Please note that all values here are machine-learned estimates of the indicated method's results, not actual calculations or measurements. Some random noise has been added.

ML-HSE association energy for neutral defects (positive if bound) for S on Te's site next to Ta on Cd's site in zinc-blende CdTe (F-43m): 0.9 eV.
The ML-HSE number for the binding energy (neutral pair from neutral constituents, positive = bound) of a H substitutional on O next to a N substitutional on O (H_O–N_O) in rutile SnO2 (P42/mnm) is 0.8 eV.
If ML-HSE is used for interstitial H next to interstitial Sc in ZrSiO4 (I41/amd), the resulting binding energy (positive if they attract) (between neutral defects) is about 0.5 eV.
System: the vacancy–hydrogen complex (V$_{\mathrm{Si}}$–H$_{\mathrm{O}}$) in Hf1 O4 Si1 (I4$_1$/amd, no. 141); functional: ML-HSE; binding energy (positive if they attract) (between neutral defects): about 4.9 eV.
